Compound & Space group & Case & Theory & Remark & Result \\
\hline
Bi2CuInO6 & Pbam, no. 55 & - & ML-r²SCAN+rVV10 & - & formation energy -1.25 eV per atom \\
amorphous Ta68Ba19La8As5 oxide & - & - & ML-r2SCAN meta-GGA & a learned potential made the glass & static dielectric constant 16.9 \\
stack with Te oxide between amorphous SiO2 and amorphous HfO2 at a coverage of 10.9×10¹⁴ cations/cm² & - & - & ML-r2SCAN meta-GGA & a learned potential made the glass; this method failed a lab check; the HfO2 is largely crystalline & threshold shift -0.913 V \\
HfTi5Rh6 & Immm & - & ML-r2SCAN meta-GGA & - & formation energy -0.82 eV per atom \\
film of Ti3Au on Ge(110) & - & - & ML-r2SCAN meta-GGA & - & interface energy 0.01 J/m² \\
Na2TiO3 & C2/c, no. 15 & neutral vacancy on the O sublattice, O-rich chemical potentials & ML-r2SCAN meta-GGA & - & formation energy 6.21 eV \\
Ca2MgRu2 & Immm & - & ML-r2SCAN meta-GGA & - & plasma frequency 4.26 eV \\
film of hexagonal MoS2(0001) on Ga2AsP(100) [zincblende (110)] & - & - & ML-r²SCAN+rVV10 & this method failed a lab check & work of separation 0.26 J/m² \\
Ba3Ca2Cl10 & R-3m & - & ML-r²SCAN+rVV10 & - & electron effective mass 1.42 electron masses \\
amorphous Si11Sb6Se83 & - & - & ML-r²SCAN+D3 & a learned potential made the glass & formation energy -0.10 eV/atom \\
Li4CdZnGa4Se4S6 & P2_1/m, no. 11 & - & ML-r²SCAN+rVV10 & - & shear modulus 18.7 GPa \\
RbLa3Hf4Sb2Te2Se24 & P1, no. 1 & - & ML-HSE06 hybrid DFT & - & predicted band gap 1.28 eV \\
Zn7Be8RhS16 & P1 & - & ML-r²SCAN and r²SCAN+rVV10 & - & static dielectric constant 8.8 \\
In2GeTe4 & P3, no. 143 & - & ML-HSEsol & - & static dielectric constant 16.3 \\
CaHfO3 & Pnma, no. 62 & H interstitial & an ML model of the study of a defect (r²SCAN, against HSE06's band edges) & further charges may be stable & defect's formation energy in mid-gap, under the growth that favours it 1.12 eV \\
SrFe2Si2O8 & P2_1/c, no. 14 & 300 K & ML-r2SCAN meta-GGA & - & isotopically pure lattice thermal conductivity 2.75 W/(m K) \\